# Values estimated by a neural network for known or invented materials (not simulated directly)

We ran ML-r²SCAN on Ba2Mn2ZnPtO6 in Pmm2 and found that its universal anisotropy factor AU is 1.21. When orthorhombic SrHgSiSe4 in Ama2, no. 40 is calculated with ML-r²SCAN, the universal anisotropy factor AU is 0.36.